Estimated by a model fitted to DFT

Task: estimate the estimated r²SCAN+rVV10 result for I-42d CdSnP2(100) on P-4m2 AlInP2(100) [zincblende (110)].
Answer: work of separation per unit area 1.11 J m-2